About these data: all values are estimated by a machine-learned model of the named method and are neither calculated nor measured. Some random noise has been added.

With exchange and correlation described by estimated r2SCAN, the interface segregation energy for substitutional Bi at the boundary between Si(110) and a film of LaGe (remark: an idealized interface) is about -1.5 eV.
The entry for substitutional Se in the interfacial region of amorphous Zn0.7Zr0.3O1.3/Si(001) (remark: an idealized interface; a learned potential made the glass) records the estimated r2SCAN minimum segregation energy (interface minus semiconductor interior, at the most favourable site) as -0.8 eV.
With exchange and correlation described by estimated HSE06, the trapping energy (energy released when the neutral cluster binds one more neutral interstitial) for the B interstitial attached to a vacancy whose nearest neighbours include two Sb in silicon is 6.1 eV.
The estimated HSE06 number for the trap binding energy (last interstitial only, all species neutral, positive if trapped) of the Zr interstitial trapped by a vacancy whose nearest neighbours include one B in Ge (Fd-3m) is 3.8 eV.
The predicted interfacial work of separation for the Rh(001)-on-rutile-type TiO2(110) interface carrying C at a coverage of 2/3 ML (remark: this method failed a lab check: a work of adhesion's change between two substrates), using estimated r2SCAN+rVV10, is 1.3 J/m².
For In at a site normally held by Ge adjacent to substitutional Nb on the Ge site in SiGe (F-43m), the neutral binding energy (referenced to the two isolated neutral defects, positive if pairing is favoured) at the estimated HSE06 level of theory is 1.51 eV.
